Estimated by a model fitted to DFT

- 3C-SiC, interstitial vanadium diffusion, 2+ charge state: estimated r2SCAN meta-GGA migration barrier 2.87 eV
- SiGe (F-43m), Re migration by the interstitial mechanism, ordered zinc-blende, charge +2: ML-predicted r2SCAN meta-GGA migration barrier 1.32 eV
- bixbyite Y2O3, Hf_i migration, 4+ charge state: ML-estimated r2SCAN meta-GGA migration barrier 2.15 eV
- hexagonal BN, Cr_i migration, 1+ charge state: surrogate r2SCAN meta-GGA migration barrier 0.38 eV